Output of a DFT surrogate for known or invented materials (not calculations)

[ML-r2SCAN+rVV10] YCuS₂ (100)/SrMg₂As₂ (0001), fit 2 (remark: this method failed a lab check): work of separation = 0.65 J/m²
[ML-r2SCAN+rVV10 with HSE06 band edges] monolayer arsenene on an Ag (110) electrode (remark: this method failed a lab check): electron barrier = 0.50 eV
[ML-DFT-PBEsol] La3BiN (space group Cmcm): energy of formation = -1.05 eV/atom
[ML-DFT-r2SCAN] Mn3Fe3Co2Ni4 (space group P4/mmm): plasma frequency = 5.17 eV
[an ML model of a dielectric-dependent hybrid + SOC] Ag₀.₅K₀.₅NbO₃/KNb₀.₇₅Ta₀.₂₅O₃ on Ba₀.₅Sr₀.₅TiO₃(001) (remark: this method failed a lab check): electron barrier from the first layer into the second = 0.01 eV
[ML-HSE06 + SOC] ZnTe₀.₆₂₅S₀.₃₇₅/Al₀.₈₇₅In₀.₁₂₅P on GaAs(001) (remark: this method failed a lab check): hole barrier from the first layer into the second = 0.69 eV
[ML-r2SCAN+rVV10] cubic ordered Sn₀.₅Ge₀.₅SO (space group Fm3̄m, No. 225): energy of formation = -0.96 eV/atom
[ML-DFT-r2SCAN] monoclinic ordered Hf₁.₅Zr₀.₅SiO₆ (space group C2/c, No. 15): estimated band gap = 4.98 eV